Estimates, from a fitted model

# ML-estimated lattice constant a [nm]; ML-estimated highest Γ-point phonon frequency [cm⁻¹]
K6CeBeF12 (I41/amd) = 0.858 630
tetragonal CaW0.6Mo0.4O4 (I4_1/a, tetragonal) = 0.5280 920
cubic PrGa3H12 (Fm-3c, cubic) = 1.009 2200
rhombohedral Nd0.99Tb0.01ZnPO (R-3m, rhombohedral) = 0.3993 450
trigonal CeTiBO5 (P3_1, trigonal) = 0.680 1200
hexagonal Cs0.8La0.2H0.92I2 (P6_3/mmc, hexagonal) = 0.943 1000
cubic Ag2MoS4 (Fd-3m, cubic) = 0.877 490
cubic KAl0.2Te1.8O6 (Fd-3m, cubic) = 1.133 860
tetragonal B4Si5 (P-4c2, tetragonal) = 0.6008 770
YbPt3Al7 (R-3c) = 0.903 380
tetragonal Tl0.9Cu0.1Te (I4/mcm, tetragonal) = 0.989 160
Ce2Co3Ag9P7 (P-6) = 0.905 350
trigonal Sr6FeCu3N6 (P-31m, trigonal) = 0.675 730
tetragonal SmCoAuF (P4/nmm, tetragonal) = 0.4136 320
tetragonal Cs2Li2TiS4 (P4_2/mcm, tetragonal) = 0.688 480
rhombohedral Rb0.23Na1.77MgC2O6 (R-3m, rhombohedral) = 0.5484 1500